Machine-learning estimates, not calculations

YbHg(110)/Ti6O(0001) junction by surrogate r²SCAN+rVV10 -> interfacial work of separation 2.86 J/m²
thorium(IV) phosphide (110)/cuprous oxide (110) junction by surrogate r²SCAN+rVV10 -> interfacial work of separation 2.75 J/m²
calcium titanate (100)/indium arsenide (110) junction by surrogate r²SCAN+rVV10 -> interfacial work of separation 0.44 J/m²
ThRh3(110)/lanthanum oxytelluride (103) junction by surrogate r²SCAN+rVV10 (remark: this method failed a lab check: work of separation) -> interfacial work of separation 1.95 J/m²
LiAlSi(110)/lanthanum oxytelluride (103) junction by surrogate r²SCAN+rVV10 -> interfacial work of separation 0.86 J/m²
strontium(10-10)/copper(100) junction by surrogate r²SCAN+rVV10 -> interfacial work of separation 1.88 J/m²
I4/mmm TiAl3(101) on Fm-3m Li2Te(110) by surrogate r²SCAN+rVV10 (remark: this method failed a lab check: work of separation) -> interfacial work of separation 0.87 J/m²
P4/mmm CoPt(001) on P-6m2 ZrTe(11-20) by surrogate r²SCAN+rVV10 -> interfacial work of separation 2.91 J/m²
NbGa3(112)/platinum digermanide (010) junction by surrogate r²SCAN+rVV10 -> interfacial work of separation 2.18 J/m²
magnesium aluminate (110)/zinc tin phosphide (110) junction by surrogate r²SCAN+rVV10 -> interfacial work of separation 1.03 J/m²
titanium(0001)/Pd7Se4(100) junction by surrogate r²SCAN+rVV10 -> interfacial work of separation 4.12 J/m²
VFeSb(110)/barium ditelluride (112) junction by surrogate r²SCAN+rVV10 -> interfacial work of separation 1.9 J/m²
F-43m HfPdSn(100) on Pm-3m KHgF3(100) by surrogate r²SCAN+rVV10 -> interfacial work of separation 3.54 J/m²
nickel subsulfide (01-12)/tungsten monoboride (001) junction by surrogate r²SCAN+rVV10 -> interfacial work of separation 3.58 J/m²
ErMg(100)/La2TiO5(001) junction by surrogate r²SCAN+rVV10 (remark: this method failed a lab check: work of separation) -> interfacial work of separation 2.44 J/m²
aluminum antimonide (110)/praseodymium nitride (100) junction by surrogate r²SCAN+rVV10 -> interfacial work of separation 0.84 J/m²
ruthenium aluminide (110)/lanthanum indate (001) junction by surrogate r²SCAN+rVV10 (remark: this method failed a lab check: work of separation) -> interfacial work of separation 2.22 J/m²
boron subphosphide (01-12)/AlInN2(100) [wurtzite (11-20)] junction by surrogate r²SCAN+rVV10 -> interfacial work of separation 3.52 J/m²
Cu3Au(100)/trigonal lanthanum oxide (01-11) junction by surrogate r²SCAN+rVV10 (remark: this method failed a lab check: work of separation) -> interfacial work of separation 1.12 J/m²
C2/m NbSb2(10-1) on Fm-3m RbCl(100) by surrogate r²SCAN+rVV10 (remark: this method failed a lab check: work of separation) -> interfacial work of separation 0.22 J/m²
titanium monoselenide (10-10)/gold(111) junction by surrogate r²SCAN+rVV10 -> interfacial work of separation 1.19 J/m²
FeCo(110)/PtSn(10-11) junction by surrogate r²SCAN+rVV10 -> interfacial work of separation 3.16 J/m²
Pm-3m LaCd(100) on Pm-3m HfRu(111) by surrogate r²SCAN+rVV10 -> interfacial work of separation 3.8 J/m²
copper indium diselenide (110)/AlGaAs2(100) [zincblende (110)] junction by surrogate r²SCAN+rVV10 -> interfacial work of separation 1.55 J/m²
NdHg(111)/HfRu(111) junction by surrogate r²SCAN+rVV10 -> interfacial work of separation 3.3 J/m²
cobalt digermanide (201)/tin(100) junction by surrogate r²SCAN+rVV10 -> interfacial work of separation 1.38 J/m²
thulium(0001)/SrSn(010) junction by surrogate r²SCAN+rVV10 -> interfacial work of separation 1.3 J/m²
Pm-3n Nb3Au(110) on Fd-3m LiZn(110) by surrogate r²SCAN+rVV10 -> interfacial work of separation 2.79 J/m²
Pd2B(010)/iron(100) junction by surrogate r²SCAN+rVV10 -> interfacial work of separation 3.78 J/m²
PaAs(100)/TiPtGe(100) junction by surrogate r²SCAN+rVV10 (remark: this method failed a lab check: work of separation) -> interfacial work of separation 3.01 J/m²
AgMg(110) on Sr-ended SrVO3(001) (cubic perovskite structure) by surrogate r²SCAN+rVV10 (remark: this method has passed no lab check, and failed one on pairs that react) -> interfacial work of separation 0.98 J/m²
Ca(111) on N-ended TaN(11−21) (ε-TaN structure) by surrogate r²SCAN+rVV10 (remark: this method has passed no lab check, and failed one on pairs that react) -> interfacial work of separation 2.64 J/m²